ML-r²SCAN+rVV10 with HSE06 band edges predicts that the RbAlF<sub>4</sub>(001)/Cu<sub>2</sub>HgSiS<sub>4</sub>(110) heterojunction has a ΔE<sub>v</sub> (RbAlF<sub>4</sub> relative to Cu<sub>2</sub>HgSiS<sub>4</sub>) of -2.60 eV.

ML-r2SCAN gives Ni<sub>2</sub>Th<sub>3</sub>Ca<sub>6</sub>Rb<sub>2</sub>O<sub>16</sub> (#6) (remark: without LO-TO splitting) a top zone-centre optical mode of 681 cm-1.